Surrogate-model predictions

4H-SiC (P6$_3$mc), (F$_{\mathrm{C}}$ + Mg$_{\mathrm{Si}}$) complex / ML-DFT-HSE06 / binding energy (positive if they attract) (F_C(+1) + Mg_Si(-2) → F_C–Mg_Si(-1)): 2.83 eV
diamond cubic Si (Fd-3m), interstitial N next to interstitial Na / ML-estimated DFT-HSE06 / binding energy (positive if they attract) (N_i(0) + Na_i(+1) → N_i–Na_i(+1)): 0.6 eV
orthorhombic HfO$_2$ (Pca2$_1$), (Zr$_{\mathrm{Hf}}$ + K$_{\mathrm{i}}$) complex / estimated DFT-HSE06 / binding energy (positive if they attract) (between neutral defects): 0.5 eV
β-Si$_3$N$_4$, (Vac$_{\mathrm{N}}$ + Na$_{\mathrm{i}}$) complex / ML-predicted DFT-HSE06 / binding energy (positive if they attract) (v_N(+1) + Na_i(+1) → v_N–Na_i(+2)): -0.13 eV
AlN (P63mc), Na migration by the vacancy mechanism, wurtzite, on Al's site, paired with a vacancy of Al, charge -5 / ML-predicted DFT-HSE06 / migration barrier: 2.53 eV
α-Al$_2$O$_3$, (Be$_{\mathrm{Al}}$ + N$_{\mathrm{i}}$) complex / ML-estimated DFT-HSE06 / binding energy (positive if they attract) (Fermi level at mid-gap): 0.15 eV
monoclinic HfZrO$_4$ (Pc), (B$_{\mathrm{Hf}}$ + Ti$_{\mathrm{Hf}}$) complex, an ordered alloy / ML-DFT-HSE06 (remark: shallow levels aren't counted) / transition level above valence band (-1/-2): 3.95 eV
m-ZrO$_2$, (B$_{\mathrm{Zr}}$ + Cu$_{\mathrm{Zr}}$) complex / ML-predicted DFT-HSE06 (remark: shallow levels aren't counted) / transition level above valence band (+1/0): 0.76 eV
cubic ZrN (Fm-3m), vacancy-mediated vanadium diffusion on the N sublattice, rock-salt / ML-predicted DFT-r2SCAN / migration barrier: 3.92 eV
wurtzite GaN, (Mn$_{\mathrm{Ga}}$ + Mo$_{\mathrm{Ga}}$) complex / surrogate DFT-HSE06 (remark: shallow levels aren't counted) / transition level below conduction band (+2/+1): 1.86 eV
β-Ga2O3 (C2/m), As on O's site next to Li on Ga's site / estimated DFT-HSE06 / binding energy (positive if they attract) (As_O(+5) + Li_Ga(0) → As_O–Li_Ga(+5)): 6.2 eV
cubic GaP (F-43m), Ge interstitial migration, zinc-blende, 2+ charge state / ML-predicted DFT-HSE06 / migration barrier: 1.43 eV
cubic BAs (F-43m), (C$_{\mathrm{B}}$ + N$_{\mathrm{As}}$) complex / estimated DFT-HSE06 / binding energy (positive if they attract) (C_B(0) + N_As(-1) → C_B–N_As(-1)): 1.65 eV